Surrogate-model predictions

| Formula | Symmetry | Case | Functional | Remark | Result |
|---|---|---|---|---|---|
| InGaZnO4 | P2/m | La on Ga's site next to Zn on Ga's site, an ordered alloy | ML-estimated HSE | shallow levels aren't counted | transition level below conduction band (0/-1) 2.15 eV |
| B3 AlAs | - | lithium-beryllium pair (Li_Al–Be_Al) | ML-estimated HSE | shallow levels aren't counted | transition level below conduction band (-2/-3) 0.83 eV |
| cubic InP | F-43m | beryllium-boron pair (Be_In–B_In) | ML-HSE | shallow levels aren't counted | transition level below conduction band (+1/-1) 1.28 eV |
| 4H-SiC | - | nickel-aluminum pair (Ni_i–Al_C) | ML-estimated HSE | shallow levels aren't counted | transition level below conduction band (+2/+1) 2.78 eV |
| tetragonal SrTiO3 | I4/mcm | F on O's site next to Fe on Sr's site | surrogate HSE | shallow levels aren't counted | transition level below conduction band (+3/+2) 3.03 eV |
| bromellite (BeO) | - | nitrogen-fluorine pair (N_O–F_O) | surrogate HSE | shallow levels aren't counted | transition level below conduction band (+1/0) 7.61 eV |
| cubic Y2O3 | Ia-3 | Mo on Y's site next to N on O's site | surrogate HSE | shallow levels aren't counted | transition level below conduction band (-1/-2) 0.32 eV |
| monoclinic ZrO2 | - | zirconium-magnesium pair (Zr_i–Mg_Zr) | ML-estimated HSE | shallow levels aren't counted | transition level below conduction band (+2/+1) 1.4 eV |
| cubic In2O3 | - | copper-calcium pair (Cu_i–Ca_In) | ML-estimated HSE | shallow levels aren't counted | transition level below conduction band (+1/0) 0.65 eV |
| hafnon (HfSiO4) | - | antimony-cadmium pair (Sb_Hf–Cd_Hf) | ML-predicted HSE | shallow levels aren't counted | transition level below conduction band (-1/-3) 2.4 eV |
| wurtzite AlN | P63mc | vacancy of N next to interstitial Cl | estimated HSE | shallow levels aren't counted | transition level below conduction band (-1/-2) 0.49 eV |
| ceria (CeO2) | - | tungsten-fluorine pair (W_Ce–F_O) | surrogate HSE | shallow levels aren't counted | transition level below conduction band (0/-1) 0.19 eV |
| cubic diamond (C) | - | fluorine-boron pair (F_i–B_C) | ML-predicted HSE | shallow levels aren't counted | transition level below conduction band (-1/-2) 3.62 eV |
| B1 MgO | - | scandium-hafnium pair (Sc_Mg–Hf_Mg) | surrogate HSE | shallow levels aren't counted | transition level below conduction band (+2/+1) 1.43 eV |
| cubic BAs | F-43m | carbon-aluminum pair (C_i–Al_B) | ML-HSE | shallow levels aren't counted | transition level below conduction band (+2/0) 1.62 eV |
| 2H-WSe2 | - | hydrogen-indium pair (H_i–In_W) | ML-HSE | shallow levels aren't counted | transition level below conduction band (0/-1) 1.24 eV |
| theta-Al2O3 | - | zirconium-copper pair (Zr_Al–Cu_Al) | ML-HSE | shallow levels aren't counted | transition level below conduction band (+1/0) 5.52 eV |
| Si2N2O | Cmc21 | beryllium-zirconium pair (Be_i–Zr_Si) | ML-estimated HSE | shallow levels aren't counted | transition level below conduction band (+2/0) 3.12 eV |
| zinc-blende GaP | F-43m | oxygen-chlorine pair (O_i–Cl_P) | ML-estimated HSE | shallow levels aren't counted | transition level below conduction band (+1/0) 0.78 eV |
| zincite (ZnO) | - | nitrogen-sulfur pair (N_i–S_O) | surrogate HSE | shallow levels aren't counted | transition level below conduction band (+4/+2) 2.33 eV |
| argutite (GeO2) | - | gallium-calcium pair (Ga_Ge–Ca_Ge) | ML-predicted HSE | shallow levels aren't counted | transition level below conduction band (0/-1) 2.97 eV |
| monoclinic Ga2O3 | - | oxygen-lithium pair (O_i–Li_i) | ML-estimated HSE | shallow levels aren't counted | transition level below conduction band (+2/+1) 3.21 eV |
| monoclinic HfO2 | P21/c | Sr on Hf's site next to interstitial vanadium (V, which isn't a vacancy) | estimated HSE | shallow levels aren't counted | transition level below conduction band (-2/-3) 0.33 eV |
| cubic ZnTe | - | copper-gallium pair (Cu_i–Ga_Zn) | surrogate HSE | shallow levels aren't counted | transition level below conduction band (+2/0) 0.72 eV |
| h-BN | P63/mmc | manganese-aluminum pair (Mn_i–Al_B) | ML-predicted HSE | shallow levels aren't counted | transition level below conduction band (0/-1) 1.02 eV |
| α-quartz SiO2 | P3221 | As on O's site next to Cd on Si's site | estimated HSE | shallow levels aren't counted | transition level below conduction band (0/-1) 4.44 eV |
| α-GaN | - | scandium-rhenium pair (Sc_Ga–Re_Ga) | surrogate HSE | shallow levels aren't counted | transition level below conduction band (+3/+2) 2.57 eV |
| rutile SnO2 | P42/mnm | fluorine-nitrogen pair (F_i–N_O) | ML-estimated HSE | shallow levels aren't counted | transition level below conduction band (+2/+1) 1.73 eV |
| zinc-blende GaAs | - | indium-chlorine pair (In_Ga–Cl_As) | estimated HSE | shallow levels aren't counted | transition level below conduction band (+2/0) 0.46 eV |
| ordered Hf0.5Zr0.5O2 | Pc | hafnium-iron pair (Hf_Zr–Fe_Zr), ordered alloy | ML-estimated HSE | shallow levels aren't counted | transition level below conduction band (0/-1) 4.45 eV |